Properties predicted by machine learning for possibly hypothetical materials.

Calculations on tetragonal Y₂MgN₂ (P4/mbm, no. 127) with ML-r²SCAN yield a −ε1/ε2 at 633 nm of 0.00.
With ML-r²SCAN, we obtain for MgTiNi4 (F-43m) a cohesive energy of the solid of 4.45 eV/atom.
With ML-r²SCAN, we obtain for hexagonal TiAuSn (P6₃mc, no. 186) a N(EF) including spin-orbit coupling of 0.303 per eV per atom.
Calculations on triclinic Y₃Hf(PO₄)₄ (P1, no. 1) with ML-r2SCAN with spin–orbit coupling yield a valence-band linear Rashba/Dresselhaus spin-splitting coefficient of 0.0732 eV Å.
Calculations on Sn2BiSe (P4/mmm) with ML-r2SCAN+rVV10 yield a Fermi-surface rms average of vF of 9.3 ×10⁵ m/s.
Calculations on trigonal Ti₅Nb₄Cu₂PtRh (P3m1, no. 156) with ML-r²SCAN yield an imaginary part of the interband dielectric function at 0.75 eV of 73.
Calculations on orthorhombic TiGe₃Te₂O₁₀ (Pbam, no. 55) with ML-r2SCAN+U and HSE06 yield an infrared intensity sum of 14741 km/mol.
Calculations on tetragonal Cr₂HfZnO (P4/mmm, no. 123) with ML-r²SCAN yield a single-crystal elastic constant C66 of 83.8 GPa.